Estimated by a model fitted to DFT

| formula | symmetry | case | theory | result |
|---|---|---|---|---|
| In0.5Ga0.5As, with In and Ga in alternate (001) planes (the real alloy is mostly random) | - | oxygen at an arsenic site beside a sodium atom occupying a gallium site | ML-estimated HSE06 | E_B (neutral) 2.19 eV |
| wurtzite AlN | - | single Zr atom replacing Al immediately neighbouring a single K interstitial | estimated HSE06 | fixed-charge binding energy for Zr_Al(-1) + K_i(+1) → Zr_Al–K_i(0) 1.17 eV |
| zinc-blende GaAs | - | nearest-neighbour pair of Mg occupying one Ga site and Ni at an interstitial site | ML-predicted HSE06 | defect-pair binding energy for Mg_Ga(-1) + Ni_i(0) → Mg_Ga–Ni_i(-1) 0.22 eV |
| wurtzite GaN | - | nearest-neighbour pair of Hf at a site normally held by Ga and an interstitial Cu atom | ML-estimated HSE06 | complex binding energy for total charge +3 -0.84 eV |
| bulk 2H-WSe2 | - | C occupying one Se site adjacent to the Mn interstitial | ML-HSE06 | pair binding energy at total charge 0 2.08 eV |
| diamond cubic Si | Fd-3m | Se on Si's site next to interstitial Mn | estimated HSE06 | binding energy (positive if they attract) (Fermi level at mid-gap) 0.81 eV |
| 3C-SiC | F-43m | Sn on C's site next to a vacancy of Si | ML-HSE06 | binding energy associated with Sn_C(0) + v_Si(-1) → Sn_C–v_Si(-1) 4.03 eV |
| monoclinic ZrO2 | P21/c | complex of In in place of one Zr atom and an extra, interstitial K atom | estimated HSE06 | energy gain upon In_Zr(0) + K_i(+1) → In_Zr–K_i(+1) 0.31 eV |
| alpha-Al2O3 | R-3c | W substituting for Al in the first coordination shell of the C_Al substitutional defect | ML-HSE06 | energy lowering upon pairing, C_Al(-3) + W_Al(-2) → C_Al–W_Al(-5) 1.79 eV |
| cubic InP | F-43m | Si_In-Ta_In pair | ML-estimated HSE06 | binding energy of the pair in charge state +3 -0.54 eV |
| C | Fd-3m | P on C's site next to interstitial H | estimated HSE06 | binding energy when E_F lies at the conduction band's bottom 1 eV |
| cubic BN | - | nearest-neighbour pair of the Mg-on-B substitution and an extra C atom between lattice sites | estimated HSE06 | binding energy (positive if they attract) (Mg_B(-1) + C_i(0) → Mg_B–C_i(-1)) 1.04 eV |
| α-quartz SiO2 | - | interstitial Fe next to interstitial Na | ML-HSE06 | binding energy, neutral complex from neutral partners 1.11 eV |
| polar orthorhombic HfO2 | - | extra, interstitial Cu atom beside Al replacing a Hf atom | ML-HSE06 | pair binding energy for a Fermi level at the host's own trapped hole's level 0.88 eV |
| bixbyite In2O3 | - | single Y atom replacing In and the Hf-on-In substitution on neighbouring sites | ML-predicted HSE06 | binding energy with pair and constituents neutral 0.07 eV |
| zinc-blende SiGe | - | complex of a vacant Ge site and an extra, interstitial Cu atom, an ordered alloy | ML-predicted HSE06 | binding energy (positive if they attract) (Fermi level at mid-gap) 1.91 eV |
| HfZrO4 | Pc | Ag_Zr-K_Hf complex, an ordered alloy | ML-estimated HSE06 | binding energy of the complex formed via Ag_Zr(-1) + K_Hf(+1) → Ag_Zr–K_Hf(0) 1.42 eV |
| zinc-blende GaSb | - | nearest-neighbor pair of substitutional Zr on the Ga sublattice and Ta replacing a Ga atom | ML-estimated HSE06 | neutral binding energy 0.1 eV |
| ceria (CeO2) | Fm-3m | nearest-neighbour pair of one F atom in an interstitial position and an extra K atom between lattice sites | ML-HSE06 | binding energy when E_F lies at mid-gap 0.51 eV |
| sinoite (Si2N2O) | - | substitutional Fe on the Si site next to the F-on-N substitution | estimated HSE06 | binding energy of the pair in charge state +1 2.45 eV |
| bixbyite Y2O3 | - | one F atom in an interstitial position next to one C atom in place of a host Y atom | surrogate HSE06 | binding energy (positive if they attract) (between neutral defects) 4.37 eV |
| InGaZnO4 | P2/m | one Nb atom in place of a host Ga atom as a nearest neighbour of N substituting for O, an ordered alloy | ML-HSE06 | Fermi-level-dependent binding energy at the conduction band's bottom 1.25 eV |
| monoclinic Ga2O3 | - | nearest-neighbor pair of a Li_i interstitial and a V_Ga vacancy | ML-predicted HSE06 | binding energy of the complex formed via v_Ga(-2) + Li_i(+1) → v_Ga–Li_i(-1) 2.42 eV |
| rutile (TiO2) | - | K_Ti-Cr_i pair | ML-HSE06 | energy gain upon K_Ti(0) + Cr_i(+3) → K_Ti–Cr_i(+3) 0.37 eV |